Estimated by a model fitted to DFT

{"compound": "HfO2", "space_group": "Pca21", "system": "Ta_Hf-Cr_i pair", "method": "ML-HSE06", "remark": "shallow levels aren't counted", "thermodynamic charge transition level (-3/-4) from the valence band [eV]": 5.4}